# A fitted model's guesses for materials that may not exist (not simulated directly)

Within ML-DFT-r2SCAN, the (10-17) surface of KCeS2 in R-3m is found to have a surface energy of 0.49 J/m².
single-layer SnO in contact with Al(100) was studied in ML-r2SCAN+rVV10 with HSE06 band edges (remark: this method failed a lab check), where its Schottky barrier Φn equals 1.65 eV.
Within ML-DFT-r2SCAN, orthorhombic Mg₄SeSO₂ in F222 is found to have an effective mass of electrons of 0.29 m₀.
an amorphous SiO₂/HfO₂ stack with an oxide layer whose cations are 75% thorium and 25% barium was studied in ML-DFT-r2SCAN (remark: a learned potential made the glass; this method failed a lab check; the HfO2 is largely crystalline), where its Vt shift equals -0.715 V.
the Cd₂SeTe(110)/NbGa₃ interface was studied in ML-DFT-r2SCAN, where its specific interface energy γi equals 1.16 J/m².
Ta(110) on ThO2(110) (fluorite structure) was studied in ML-r2SCAN+rVV10 with HSE06 band edges, where its Schottky barrier Φn equals 1.87 eV.
orthorhombic WCe in Cmcm was studied in ML-r2SCAN, quasi-harmonic to first order, where its average linear CTE at room temperature (r2SCAN) equals 7.6 10⁻⁶/K.
A (101̄1)-oriented surface of hexagonal SnGaAu₂ in P6₃/mmc was studied in ML-DFT-r2SCAN, where its work function φ equals 4.51 eV.